A fitted model's guesses for possibly hypothetical materials (not first-principles results)

With ML-r²SCAN, we obtain for Er4Sb3 (I-43d, no. 220) a Debye sound velocity v_D of 2.20 km/s.

With ML-r²SCAN, we obtain for RbEu2Ru8 (Cmmm, no. 65) a spin polarisation at the Fermi level of 37 %.